Surrogate-model predictions

With ML-r2SCAN+rVV10, we obtain for Mo3Ga(110) (Pm-3n) covered by Sc3InN(110) (Pm-3m) an ideal work of separation of 3.6 J/m^2.
Calculations on Cu2ZnSnS4(100) (I-4) covered by LaPb3(100) (Pm-3m) with ML-r2SCAN+rVV10 (remark: this method failed a lab check: work of separation) yield an ideal work of separation of 1.39 J/m^2.
With ML-r2SCAN+rVV10, we obtain for Pn-3m Ag2O(110) on Pnma LaLuO3(001) an ideal work of separation of 1.49 J/m^2.
With ML-r2SCAN+rVV10, we obtain for CaZrO3(100) (Pnma) covered by Co2FeAl(110) (Fm-3m) (remark: this method failed a lab check: work of separation) an ideal work of separation of 1.58 J/m^2.
Calculations on ThP(100) (Fm-3m) covered by Co2FeAl(100) (Fm-3m) with ML-r2SCAN+rVV10 yield an ideal work of separation of 3.76 J/m^2.
With ML-r2SCAN+rVV10, we obtain for ReB2(11−20) covered by Co(0001) (remark: this method has passed no lab check, and failed one on pairs that react) an ideal work of separation of 4.61 J/m^2.
Calculations on NdB6(111) (Pm-3m) covered by CuAu3(111) (Pm-3m) with ML-r2SCAN+rVV10 yield an ideal work of separation of 2.13 J/m^2.
Calculations on Hf5Al3N(10-10) (P63/mcm) covered by BaMoO3(110) (Pm-3m) with ML-r2SCAN+rVV10 yield an ideal work of separation of 2.39 J/m^2.
Calculations on GaF3(01-12) (R-3c) covered by Au(111) (Fm-3m) with ML-r2SCAN+rVV10 (remark: this method failed a lab check: work of separation) yield an ideal work of separation of 0.46 J/m^2.
With ML-r2SCAN+rVV10, we obtain for Bi(01-12) (R-3m) covered by Co2Si(001) (Pnma) an ideal work of separation of 1.91 J/m^2.
Calculations on K2O(111) (Fm-3m) covered by Ti3Al(0001) (P63/mmc) with ML-r2SCAN+rVV10 (remark: this method failed a lab check: work of separation) yield an ideal work of separation of 0.61 J/m^2.
Calculations on BeS(110) (F-43m) covered by SrSnO3(010) (Pnma) with ML-r2SCAN+rVV10 yield an ideal work of separation of 0.95 J/m^2.
With ML-r2SCAN+rVV10, we obtain for MgS(100) (Fm-3m) covered by Nb5N6(0001) (P63/mcm) (remark: this method failed a lab check: work of separation) an ideal work of separation of 1.31 J/m^2.
With ML-r2SCAN+rVV10, we obtain for AlAs(100) (F-43m) covered by PbI2(0001) (P63mc) an ideal work of separation of 0.29 J/m^2.
With ML-r2SCAN+rVV10, we obtain for C2/c Pd5B2(201) on Pnma ScAlO3(110) (remark: this method failed a lab check: work of separation) an ideal work of separation of 1.34 J/m^2.
With ML-r2SCAN+rVV10, we obtain for Pm-3m TaIr3(111) on I-42d CuBSe2(103) (remark: this method failed a lab check: work of separation) an ideal work of separation of 1.78 J/m^2.
Calculations on Pbcn W2C(101) on Fm-3m ThN(111) with ML-r2SCAN+rVV10 yield an ideal work of separation of 3.93 J/m^2.
Calculations on Li(100) (Im-3m) covered by TiGe2(010) (Fddd) with ML-r2SCAN+rVV10 yield an ideal work of separation of 1.77 J/m^2.
Calculations on P6/mmm TaB2(0001) on P-3m1 TiS2(0001) with ML-r2SCAN+rVV10 (remark: this method failed a lab check: work of separation) yield an ideal work of separation of 2.88 J/m^2.
With ML-r2SCAN+rVV10, we obtain for RuAs2(010) (Pnnm) covered by Y2C(0001) (R-3m) (remark: this method failed a lab check: work of separation) an ideal work of separation of 2.79 J/m^2.
With ML-r2SCAN+rVV10, we obtain for TaAs(103) (I41md) covered by YAg(110) (Pm-3m) an ideal work of separation of 2.49 J/m^2.
With ML-r2SCAN+rVV10, we obtain for Fm-3m HfC(100) on P6222 NbSi2(10-10) an ideal work of separation of 2.63 J/m^2.
With ML-r2SCAN+rVV10, we obtain for CaPtO3(001) (Cmcm) covered by BaS3(001) (P-421m) an ideal work of separation of 0.75 J/m^2.
With ML-r2SCAN+rVV10, we obtain for Sn(110) (I41/amd) covered by YB2(11-20) (P6/mmm) an ideal work of separation of 2.15 J/m^2.